Learned estimates of DFT results for materials that may not exist:

InAs/Al₀.₈₇₅Ga₀.₁₂₅Sb on InAs(110); ML-HSE06 + SOC (remark: this method failed a lab check); conduction band offset of Al₀.₈₇₅Ga₀.₁₂₅Sb with respect to InAs: 1.32 eV
Mg₄AuBi intermetallic [Pmc2₁, No. 26]; ML-r2SCAN; bulk modulus K: 49.3 GPa
amorphous Si62Ge38 oxynitride with 32% N; ML-r2SCAN with HSE06's shift (remark: a learned potential made the glass; this method failed a lab check); estimated Tauc gap energy ET: 4.39 eV
As1 Ge5 Se4 [I4/m, No. 87]; ML-r2SCAN+rVV10; estimated band gap: 0.00 eV